Neural-network predictions for possibly hypothetical materials (not calculations).

ML-DFT (r2SCAN) predicts that the (21-31) RhSiZr surface in P-62m, No. 189 has a work function of 4.1 eV.

ML-DFT (r2SCAN) gives the (11-21) Al₃Mg₆Sr₂ surface in P-62m, No. 189 a work function of 3.4 eV.

ML-DFT (r2SCAN) gives the (001) Ba₄Ir₉Tb₈Zn₁₄ surface in P2/m, No. 10 a work function of 2.3 eV.

ML-DFT (r2SCAN) gives the (130) surface of Ni15N13 in Immm a work function of 4.9 eV.

ML-DFT (r2SCAN) predicts that the (113) Co₂FeSb₁₂Y₆ surface in Fdd2, No. 43 has a work function of 4.2 eV.

ML-DFT (r2SCAN) gives the (101) CuPt₅Se₈ surface in C2/m, No. 12 a work function of 5.3 eV.

ML-DFT (r2SCAN) predicts that the (101) surface of Nb4ReGa in P4/mcc has a work function of 4.0 eV.

ML-DFT (r2SCAN) predicts that the (001) O₃OsTi surface in Pnma, No. 62 has a work function of 4.8 eV.

ML-DFT (r2SCAN) gives the (111) CoNi₇ surface in Fm-3m, No. 225 a work function of 5.0 eV.

ML-DFT (PBEsol) gives the (130) NbSn surface in Cmcm, No. 63 a work function of 4.4 eV.

ML-DFT (PBEsol) predicts that the (01-15) Rh₄Ru surface in R-3m, No. 166 has a work function of 5.2 eV.

ML-r²SCAN+rVV10 predicts that the (10-10) B₆CrNb₂ surface in P6/mmm, No. 191 has a work function of 4.4 eV.